Approximate values from a learned model

Q: What does ML-r²SCAN shifted to the HSE06 gap give for RbScSe2 (space group Cm)?
A: The Abbe number (ν_d) is 8.7.

Q: What does ML-r²SCAN+U+rVV10 shifted to the HSE06 gap give for Na₅PaO₈ (space group Cmmm)?
A: The Abbe number (ν_d) is 39.9.

Q: What does ML-r²SCAN+rVV10 shifted to the HSE06 gap give for RbLiLaCl₅ (space group C2/c)?
A: The Abbe number (ν_d) is 45.1.

Task: estimate the ML-r²SCAN+rVV10 shifted to the HSE06 gap result for CdNpO₂(TeO₃)₂ (space group C2/c).
Answer: Abbe number (ν_d) 29.3

Task: estimate the ML-r²SCAN+rVV10 shifted to the HSE06 gap result for La₂GeCl₂ (space group P3̄m1).
Answer: Abbe number (ν_d) 7.6

Task: estimate the ML-r²SCAN shifted to the HSE06 gap result for Ra₃V₂PdO₇ (space group Cmmm).
Answer: Abbe number (ν_d) 9.6

Q: What does ML-r²SCAN+rVV10 shifted to the HSE06 gap give for CaSn₃Cl₈ (space group R3̄m)?
A: The Abbe number (ν_d) is 17.2.

Task: estimate the ML-r²SCAN shifted to the HSE06 gap result for SrTi(AsO₄)₂ (space group C2/m).
Answer: Abbe number (ν_d) 29.9

Task: estimate the ML-r²SCAN+U+rVV10 shifted to the HSE06 gap result for Ge₄H₆FeO₆ (space group P2₁2₁2₁).
Answer: Abbe number (ν_d) 34.6

Task: estimate the ML-r²SCAN+rVV10 shifted to the HSE06 gap result for zinc azide (space group P2₁/c).
Answer: Abbe number (ν_d) 26.4

Task: estimate the ML-r²SCAN+rVV10 shifted to the HSE06 gap result for Na2TlSbCl6 (space group R3).
Answer: Abbe number (ν_d) 17.6

Q: What does ML-r²SCAN shifted to the HSE06 gap+SOC give for RbK₅I₆ (space group Pm)?
A: The Abbe number (ν_d) is 26.8.

Q: What does ML-r²SCAN+rVV10 shifted to the HSE06 gap give for C₄H₈Br₄O₂Sn (space group Pbcn)?
A: The Abbe number (ν_d) is 19.6.

Q: What does ML-r²SCAN+U shifted to the HSE06 gap give for MgInGaO₄ (space group Imma)?
A: The Abbe number (ν_d) is 33.9.

Q: What does ML-r²SCAN+rVV10 shifted to the HSE06 gap give for Zn19H15NO4 (space group Cm)?
A: The Abbe number (ν_d) is 8.9.

Task: estimate the ML-r²SCAN shifted to the HSE06 gap result for ScRhF₆ (space group R3̄).
Answer: Abbe number (ν_d) 38.8